These calculated values have been blurred a little, so none is exact

approximate DFT-HSE06 predicts that diffusion of interstitial phosphorus in zircon-type hafnium silicate (I41/amd, #141) (net charge +5) (remark: r2SCAN's barrier changed by -0.31 eV from the smaller supercell to the larger, so it may not be converged in the cell's size; In r2SCAN a form with the displaced host atom further from the guest, or the host further rearranged, lies up to 0.6 eV below the lowest compact form) has a migration barrier Em in the [0 0 1] direction of 1.81 eV.
approximate DFT-HSE06 predicts that S on O's site next to S on O's site in wurtzite ZnO (P63mc) has a binding energy for neutral defects (isolated defects minus complex) of -0.17 eV.
approximate DFT-HSE06 predicts that the (P(Te)–P(Te)) defect complex in zincblende cadmium telluride (F-43m, #216) (remark: a lower state of P_Te–P_Te(+1) may be missing) has a (+/2+) CTL above the VBM of 0.33 eV.
approximate DFT-HSE06 predicts that the (Al(Zr)–Va(O)) defect complex in baddeleyite (zirconia) has a binding energy for (Al(Zr)-Va(O))^{2+} formed from Al(Zr)^{0} + Va(O)^{2+} (isolated defects minus complex) of 1.23 eV.
approximate DFT-HSE06 gives the (As(Si)–Zn(Si)) defect complex in silicon-I a (-/0) CTL below the CBM of 1.19 eV.
approximate DFT-r2SCAN gives diffusion of the Ti(Co)-Va(Co) complex in fluorite-type cobalt disilicide (Fm-3m, #225) a three-dimensional migration energy of 3.32 eV.
approximate DFT-HSE06 predicts that the (Hf(Y)–Si(Y)) defect complex in cubic yttrium oxide has a binding energy for (Hf(Y)-Si(Y))^{2+} formed from Hf(Y)^{+} + Si(Y)^{+} (isolated defects minus complex) of -0.14 eV.
approximate DFT-HSE06 predicts that the (Y(Al)–Va(Al)) defect complex in w-aluminum nitride (remark: Y_Al–v_Al can rearrange into a lower defect) has a (2-/-) CTL above the VBM of 2.66 eV.
approximate DFT-HSE06 predicts that the (C(N)–Va(N)) defect complex in beta-silicon nitride has a binding energy for neutral defects (isolated defects minus complex) of 2.37 eV.
approximate DFT-HSE06 predicts that the (Mg(In)–Zn(In)) defect complex in cubic indium oxide has a binding energy for neutral defects (isolated defects minus complex) of 1.11 eV.
approximate DFT-HSE06 gives the (H(i)–H(i)) defect complex in zircon (ZrSiO4) a binding energy for (H(i)-H(i))^{2-} formed from H(i)^{-} + H(i)^{-} (isolated defects minus complex) of 0.07 eV.
approximate DFT-HSE06 predicts that the (Sn(Ga)–Va(Ga)) defect complex in zincblende gallium arsenide (remark: Sn_Ga–v_Ga can rearrange into a lower defect; v_Ga can rearrange into a lower defect) has a binding energy for Fermi level in the middle of the gap (isolated defects minus complex) of 0.81 eV.
approximate DFT-HSE06 gives the (F(O)–N(O)) defect complex in A-lanthanum oxide (remark: F_O–N_O(+3) has rearranged away from the named sites; the host may rearrange around F_O–N_O(+3); F_O–N_O(+2) has rearranged away from the named sites; the host may rearrange around F_O–N_O(+2)) a (2+/3+) CTL above the VBM of 1.3 eV.
approximate DFT-HSE06 predicts that diffusion of the Ca(Zn)-Va(Zn) complex in zincblende zinc selenide (F-43m, #216) (doubly negative) (remark: The r2SCAN search in 128 sites also met a path whose top is at only about 1.3 eV) has a three-dimensional migration energy of 1.54 eV.
approximate DFT-HSE06 predicts that C on O's site next to Y on Hf's site in HfO2 (Pca21) has a binding energy for (C(O)-Y(Hf))^{+} formed from C(O)^{2+} + Y(Hf)^{-} (isolated defects minus complex) of 0.7 eV.
approximate DFT-HSE06 predicts that the (Fe(Ga)–In(Ga)) defect complex in wurtzite gallium nitride (P63mc, #186) has a (0/+) CTL above the VBM of -0.19 eV.
approximate DFT-HSE06 predicts that the (Si(C)–O(i)) defect complex in 4H-silicon carbide (P63mc, #186) has a (0/2+) CTL above the VBM of 1.3 eV.
approximate DFT-HSE06 gives the (Zn(Al)–H(i)) defect complex in corundum (alumina) a binding energy for Fermi level in the middle of the gap (isolated defects minus complex) of 1.08 eV.
approximate DFT-HSE06 predicts that the (Sn(Si)–O(i)) defect complex in quartz (silica) (P3221, #154) has a binding energy for (Sn(Si)-O(i))^{+} formed from Sn(Si)^{0} + O(i)^{+} (isolated defects minus complex) of 0.89 eV.
approximate DFT-HSE06 predicts that the (H(i)–H(i)) defect complex in h-boron nitride has a (2-/0) CTL below the CBM of 0.87 eV.
approximate DFT-r2SCAN predicts that Ge migration by the interstitial mechanism in Sc2O3 (Ia-3) (bixbyite, charge 0) has a three-dimensional migration energy of 1.15 eV.
approximate DFT-HSE06 gives P on Ge's site next to interstitial O in zinc-blende SiGe (F-43m) (an ordered alloy) a binding energy for (P(Ge)-O(i))^{-} formed from P(Ge)^{+} + O(i)^{0} + 2 e⁻ (isolated defects minus complex) of 0.42 eV.
approximate DFT-HSE06 gives the (H(i)–H(i)) defect complex in rutile tin dioxide a binding energy for Fermi level in the middle of the gap (isolated defects minus complex) of -0.47 eV.
approximate DFT-HSE06 predicts that the (La(Ca)–Na(Ca)) defect complex in α-calcium fluoride has a (0/+) CTL above the VBM of 1.2 eV.
approximate DFT-HSE06 gives the (Ta(Hf)–H(i)) defect complex in monoclinic HZO (Pc, #7) (modeled as an ordered alloy) a (-/0) CTL above the VBM of 4.52 eV.
approximate DFT-HSE06 gives the (Al(Ge)–S(Ge)) defect complex in germanium-I a (-/0) CTL above the VBM of 0.68 eV.
approximate DFT-HSE06 gives F on O's site next to Nb on Ti's site in rutile TiO2 (P42/mnm) (remark: sensitive to the host's soft mode) a (+/2+) CTL below the CBM of 0.54 eV.
approximate DFT-HSE06 gives F on S's site next to interstitial H in 2H-MoS2 (P63/mmc) a binding energy for Fermi level in the middle of the gap (isolated defects minus complex) of 1.39 eV.
approximate DFT-r2SCAN predicts that diffusion of interstitial platinum in rutile germanium dioxide (P42/mnm, #136) (doubly positive) has a migration barrier Em in the [0 0 1] direction of 1.51 eV.
approximate DFT-HSE06 predicts that N on P's site next to a vacancy of P in zinc-blende InP (F-43m) has a (-/+) CTL above the VBM of 1.3 eV.
approximate DFT-HSE06 predicts that the (Hf(Al)–Si(Al)) defect complex in rhombohedral perovskite lanthanum aluminate has a binding energy for (Hf(Al)-Si(Al))^{2+} formed from Hf(Al)^{+} + Si(Al)^{+} (isolated defects minus complex) of 0.34 eV.
approximate DFT-HSE06 predicts that Hf on Ga's site next to a vacancy of Ga in beta-Ga2O3 (C2/m) (remark: Hf_Ga–v_Ga can rearrange into a lower defect; v_Ga can rearrange into a lower defect) has a binding energy for neutral defects (isolated defects minus complex) of 3.95 eV.